Surrogate-model predictions

β-Ga2O3, complex of Be substituting for Ga and P at an O site by ML-HSE06 → pair binding energy for a Fermi level at mid-gap 1.59 eV
Hf0.5Zr0.5O2 in hafnia's polar orthorhombic form, with Hf and Zr in alternate (001) planes, nearest-neighbour pair of the Zr monovacancy and one Sc atom in place of a host Hf atom by ML-estimated HSE06 → binding energy (positive if they attract) (between neutral defects) 0.74 eV
4H-SiC, S_Si–V_Si pair [-1] by ML-estimated HSE06 → rate-limiting migration barrier 4.75 eV
monoclinic HfO2, single Se atom replacing O next to the Lu-on-Hf substitution by ML-predicted HSE06 (remark: shallow levels aren't counted) → ε(+5/+3) − E_V 1 eV
SiO2 (P3221), +1 state of interstitially diffusing Sb, α-quartz by ML-predicted HSE06 → migration barrier 0.61 eV
corundum (Al2O3), nearest-neighbour pair of the Ca_Al substitutional defect and Mn at an interstitial site by ML-predicted HSE06 (remark: shallow levels aren't counted) → E(+2/+1) − E_VBM 2.24 eV
wurtzite AlN, 1NN complex of the O_N substitutional defect with one Zr atom in place of a host Al atom by ML-HSE06 (remark: shallow levels aren't counted) → thermodynamic charge transition level (+2/+1) from the valence band 3.62 eV
silicon, Zn on the Si sublattice directly beside In substituting for Si by ML-estimated HSE06 → binding energy of the +1 complex 1.47 eV
β-Si3N4, Zn on the Si site beside Te in place of one N atom by ML-HSE06 → binding energy (positive if they attract) (Te_N(+1) + Zn_Si(0) → Te_N–Zn_Si(+1)) 2.96 eV
monoclinic ZrO2, C on O's site next to In on Zr's site by estimated HSE06 → fixed-charge binding energy (q = +5) 1.72 eV
bixbyite In2O3, O-site P with an adjacent O vacancy in the +1 charge state by ML-predicted HSE06 → migration barrier 2.28 eV
zinc-blende SiGe (F-43m), Pt on the Si sublattice and an extra Ni atom between lattice sites on neighbouring sites, an ordered alloy by ML-HSE06 (remark: shallow levels aren't counted) → transition level above valence band (+1/0) 0.09 eV